These calculated values have been blurred a little, so none is exact.

Q: What is the approximate r²SCAN+rVV10 with HSE06 band edges conduction offset (film less substrate) for orthorhombic AlGaN2(100) [wurtzite (11-20)] with an anosovite-type Ta3N5(110) overlayer? A: about -1.50 eV.
The approximate r²SCAN+rVV10 with HSE06 band edges functional places the conduction offset (film less substrate) for tetragonal Ga2AsP(100) [zincblende (110)] with a monoclinic ScAl3N4(010) [wurtzite (11-20)] overlayer at about 1.26 eV.
Approximate r²SCAN+rVV10 with HSE06 band edges puts the conduction offset (film less substrate) for I222 Ag2BaSnS4(001) on Fm-3m Cs2TeCl6(110) at 0.71 eV.
Evaluating the conduction offset (film less substrate) for cubic ZnTe(110) with a cubic Cu3VS4(110) overlayer with approximate r²SCAN+rVV10 with HSE06 band edges gives about -0.2 eV.
Approximate r²SCAN+rVV10 with HSE06 band edges predicts the conduction offset (film less substrate) for β-TeO3(10-11) with a cubic BaZrO3(100) overlayer to be about 2.4 eV.
Approximate r²SCAN+rVV10 with HSE06 band edges conduction offset (film less substrate) for cubic Si(111) with an ε-GaSe(0001) overlayer: about 0.66 eV.
Q: What is the approximate r²SCAN+rVV10 with HSE06 band edges conduction offset (film less substrate) for cubic CeO2(111) with an orthorhombic Y3TaO7(110) overlayer? A: 1.34 eV.
The conduction offset (film less substrate) that approximate r²SCAN+rVV10 with HSE06 band edges assigns to F-43m CdTe(110) on F-43m NdPdBi(110) (remark: 4f levels left out) is -0.11 eV.
The value we adopt for the approximate r²SCAN+rVV10 with HSE06 band edges conduction offset (film less substrate) of F-43m BeTe(100) on Cmc21 SrBi2Ta2O9(100) is 1.28 eV.
Note that the approximate r²SCAN+rVV10 with HSE06 band edges conduction offset (film less substrate) for R3m InGaZnO4(11-20) on R-3m TlBiS2(01-12) is about 0.91 eV.
Q: What is the approximate r²SCAN+rVV10 with HSE06 band edges conduction offset (film less substrate) for cubic antiperovskite Ca3PN(110) with an orthorhombic Si2N2O(110) overlayer? A: 1.92 eV.
Evaluating the conduction offset (film less substrate) for orthorhombic inverse perovskite Sr3SiO(010) with a trigonal SiO2(01-11) overlayer with approximate r²SCAN+rVV10 with HSE06 band edges gives 1.1 eV.
System: M-GdNbO4(110) with a monoclinic Y2Si2O7(010) overlayer (remark: 4f levels left out); functional: approximate r²SCAN+rVV10 with HSE06 band edges; conduction offset (film less substrate): 1.82 eV.
Approximate r²SCAN+rVV10 with HSE06 band edges predicts the conduction offset (film less substrate) for hexagonal BeO(11-20) with a rhombohedral GeTe(11-20) overlayer to be -5.25 eV.
When trigonal ZrSe2(0001) with a tetragonal BaO2(001) overlayer is treated with approximate r²SCAN+rVV10 with HSE06 band edges, the conduction offset (film less substrate) is 2.50 eV.
We consider tetragonal BaWO4(001) with a monoclinic ZnAs2(100) overlayer, for which the approximate r²SCAN+rVV10 with HSE06 band edges conduction offset (film less substrate) is about -1.1 eV.
Here the conduction offset (film less substrate) for cubic KHgF3(100) with a trigonal Ho2O2Se(0001) overlayer (remark: 4f levels left out) is given by approximate r²SCAN+rVV10 with HSE06 band edges as 2.15 eV.
